Estimates, from a fitted model

ML-estimated refractive index n:
AsH2O4Rb = 1.54
F5FeGa = 1.46
GeO6Ti2 = 2.39
H12NdO6Re3 = 1.90
Hg0.6Zn0.4Te = 3.27
B2CaGeO6 = 1.75
F5LiPd2 = 1.77
B4Fe3H9Nd4O21 = 1.88
KBiSi2O6 = 1.76
AsH2O2Rb = 1.59
Se3SiZn = 2.64
NaP0.1N0.9O2 = 1.45
cubic Al2H12S12Sr3 [Ia-3d] = 1.95
LuO6SbSr2 = 1.92
B4Ca2NbO16V3 = 1.92
Sr2HgTeO6 = 2.04
CaLa2MgO6 = 2.02
B4EuFe3O12 = 2.07
H3O9Sb2V3 = 2.10
Ba2Cu2O8SrTl2 = 2.57
Al2SiO4.09F1.89H0.11 = 1.59
Li2MoS4 = 2.26
K2MoNaO6 = 1.70
Ag4NReSe4 = 3.15
Ca2MgGe2O7 = 1.69
C4Li4O10Te = 1.69
Mg0.063Zr0.063Si0.0175Al0.8565N = 2.18
NaCa0.06B0.94F4 = 1.28
MgO3Sn = 1.89
Ag2Cl4H4NiO2 = 1.79
BrNNa2O5 = 1.57
FeHO3Sr2 = 1.99